Estimates, from a fitted model

Columns: ML-estimated band gap [eV]; ML-estimated high-frequency dielectric constant; ML-estimated average volume per atom [Å³]; ML-estimated bulk modulus [gigapascals]
BaOF 4.23, 2.70, 17.98, 66
NaSbTe1.4As0.6 0.73, 12.4, 30.5, 23.1
LaSe0.1S1.9 2.36, 7.2, 23.5, 71
RbCu2I3 3.48, 3.89, 34.3, 14.9
Sr2CaVN3 1.20, 6.7, 17.91, 81
Sc1.6Ga0.4Te3 0.50, 10.4, 29.1, 43.2
Y1.27Ga0.73HgSe4 1.83, 7.2, 26.1, 48.0
SrLi3Br5 6.72, 3.06, 25.4, 23.6
Ge3As2 0.78, 20.9, 21.4, 49.7
AlBrC3O2Cl5 4.69, 2.58, 24.5, 7.4
Si0.99Sn0.01O2 8.27, 2.32, 13.02, 38.8
Na2GeTe3 1.05, 7.1, 31.2, 18.8
La3CuSiSe7 2.14, 6.9, 25.0, 59
Ba2InSbO6 3.08, 4.14, 14.06, 161
Rb0.9Cs0.1CaF3 10.90, 2.01, 17.89, 49.2
MoSeO5 2.92, 4.52, 14.14, 34.5
SmNiSb 0.17, 16.7, 21.8, 89
RbSrF3 10.25, 1.96, 20.1, 42.7
R-3m RbPrO2 4.44, 3.57, 18.94, 75
Nd4Si2S3O7 3.53, 4.64, 15.69, 112
Fm-3m Cs2SnI3Cl3 1.99, 3.62, 37.8, 10.6
Ga1.2Fe0.8O3 2.42, 4.46, 10.36, 202
Rb2Ga3CuSe6 1.72, 5.1, 27.5, 30.6
Cu2Sb3Cl 0.85, 12.3, 24.9, 43.9
C2/m Tl2Cu4S3 1.03, 10.1, 19.15, 41.7
BeCN2 4.99, 3.56, 9.60, 109
Ge0.81Sn0.19 0.44, 19.0, 24.5, 70
Cs4SnCl6 4.10, 2.78, 37.5, 12.4
Na0.8Ag1.2O 2.02, 4.63, 16.17, 54
Sr0.97Ba0.03Se 3.90, 4.65, 30.5, 46.5
BeHg3S4 1.53, 7.4, 21.7, 66
P3 Bi6MgSn2S14 1.17, 10.4, 24.3, 41.1